Estimates for ideal, clean interfaces

We ran estimated r²SCAN+rVV10 on hexagonal Ta₂GaC (0001) on a cubic TaN (100) substrate and found that its work of separation is 3.96 J m-2.
We ran estimated r²SCAN+rVV10 on Fm-3m Pt(111) on R-3m RbTbS2(10-14) (remark: this method failed a lab check: work of separation) and found that its work of separation is 1.51 J m-2.
When cubic Laves phase MgCu₂ (100) on a cubic Mo₃Ge (100) substrate is calculated with estimated r²SCAN+rVV10, the work of separation is 3.66 J m-2.
We ran estimated r²SCAN+rVV10 on monoclinic Pt₃Si (11-1) on a hexagonal BaAgSb (0001) substrate (remark: this method failed a lab check: work of separation) and found that its work of separation is 1.08 J m-2.
We ran estimated r²SCAN+rVV10 on cubic ZnSe (110) on a tetragonal ZnCN₂ (110) substrate and found that its work of separation is 0.46 J m-2.
We ran estimated r²SCAN+rVV10 on tetragonal TaP (001) on a cubic SrHg (100) substrate and found that its work of separation is 2.7 J m-2.
When body-centered cubic V (110) on a hexagonal MnBi (10-10) substrate is calculated with estimated r²SCAN+rVV10, the work of separation is 2.71 J m-2.
We ran estimated r²SCAN+rVV10 on tetragonal Cs₂HgO₂ (001) on a tetragonal KGa₃ (112) substrate and found that its work of separation is 0.41 J m-2.
We ran estimated r²SCAN+rVV10 on Cr (110) on top of orthorhombic perovskite-type LaGaO₃ (100) (remark: this method failed a lab check: a work of adhesion's change between two substrates) and found that its work of separation is 2.47 J m-2.
We ran estimated r²SCAN+rVV10 on orthorhombic BaAg₂ (011) on a H-phase Ti₂AlN (0001) substrate and found that its work of separation is 2.17 J m-2.
When TiO₂ (110) (P4₂/mnm) on a hexagonal InGaO₃ (0001) substrate is calculated with estimated r²SCAN+rVV10, the work of separation is 0.63 J m-2.
We ran estimated r²SCAN+rVV10 on Pt₃Sn (111) on top of ZrO2-terminated cubic perovskite-type BaZrO₃ (001) (remark: this method failed a lab check: a work of adhesion's change between two substrates) and found that its work of separation is 1.14 J m-2.
When chalcopyrite AgGaTe₂ (110) on a rhombohedral RbHoS₂ (10-14) substrate is calculated with estimated r²SCAN+rVV10, the work of separation is 0.43 J m-2.
When C49 HfGe₂ (021) on an emplectite BiCuS₂ (001) substrate is calculated with estimated r²SCAN+rVV10 (remark: this method failed a lab check: work of separation), the work of separation is 0.74 J m-2.
We ran estimated r²SCAN+rVV10 on P63/mmc Zn(0001) on P-421m BaS3(001) (remark: this method failed a lab check: work of separation) and found that its work of separation is 0.6 J m-2.
We ran estimated r²SCAN+rVV10 on monoclinic ZrTe₃ (001) on an orthorhombic Sr₃GeO (100) substrate (remark: this method failed a lab check: work of separation) and found that its work of separation is 1.14 J m-2.
When B2 HoHg (100) on an orthorhombic SiS₂ (110) substrate is calculated with estimated r²SCAN+rVV10 (remark: this method failed a lab check: work of separation), the work of separation is 2.25 J m-2.
When P4mm PbTiO3(100) on Fm-3m CsF(100) is calculated with estimated r²SCAN+rVV10, the work of separation is 0.59 J m-2.
When orthorhombic MoGe₂ (101) on a tetragonal Cu₂ZnGeSe₄ (103) substrate is calculated with estimated r²SCAN+rVV10 (remark: this method failed a lab check: work of separation), the work of separation is 1.32 J m-2.
When face-centered cubic Au (111) on a hexagonal WN (0001) substrate is calculated with estimated r²SCAN+rVV10, the work of separation is 4.11 J m-2.
When hexagonal NbAu₂ (10-10) on an orthorhombic Mo₂C (111) substrate is calculated with estimated r²SCAN+rVV10, the work of separation is 4.88 J m-2.
We ran estimated r²SCAN+rVV10 on cubic ZrRh₃ (100) on an anti-K2NiF4-type Ca₄P₂O (001) substrate (remark: this method failed a lab check: work of separation) and found that its work of separation is 2.14 J m-2.
We ran estimated r²SCAN+rVV10 on hexagonal Ti₂InN (0001) on a tetragonal TiGa₃ (001) substrate and found that its work of separation is 4.27 J m-2.
When P4/mmm MnPt(001) on Fm-3m KCl(100) is calculated with estimated r²SCAN+rVV10 (remark: this method failed a lab check: work of separation), the work of separation is 0.5 J m-2.
We ran estimated r²SCAN+rVV10 on hcp Er (0001) on a tetragonal NbRu (111) substrate and found that its work of separation is 4.15 J m-2.
When P4/mmm MnAl(001) on P213 CoSi(100) is calculated with estimated r²SCAN+rVV10, the work of separation is 3.9 J m-2.
When cubic ZrB₁₂ (100) on a cubic LaN (100) substrate is calculated with estimated r²SCAN+rVV10 (remark: this method failed a lab check: work of separation), the work of separation is 3.49 J m-2.
When cubic Fe (100) on a body-centered cubic Li (111) substrate is calculated with estimated r²SCAN+rVV10, the work of separation is 2.32 J m-2.
When tetragonal NbPd₃ (001) on a tetragonal ZnSnP₂ (110) substrate is calculated with estimated r²SCAN+rVV10 (remark: this method failed a lab check: work of separation), the work of separation is 2.78 J m-2.
We ran estimated r²SCAN+rVV10 on cubic RhSi (100) on a rhombohedral MgCO₃ (10-14) substrate (remark: this method failed a lab check: work of separation) and found that its work of separation is 0.39 J m-2.
When hexagonal ScB₂ (0001) on a cubic Ge (111) substrate is calculated with estimated r²SCAN+rVV10 (remark: this method failed a lab check: work of separation), the work of separation is 2.87 J m-2.
When body-centered cubic V (110) on a trigonal SiO₂ (10-10) substrate is calculated with estimated r²SCAN+rVV10 (remark: this method failed a lab check: work of separation), the work of separation is 3.65 J m-2.